Calculated results with some random noise added

β-Ga2O3 [C2/m], Zn at the Ga position paired with Be at the Ga position
functional: approximate HSE06
remark: the host may rearrange around Be_Ga–Zn_Ga(+2)
binding energy Eb (Be_Ga[+] + Zn_Ga[+] → (Be_Ga–Zn_Ga)[2+], isolated defects minus complex): 0.76 eV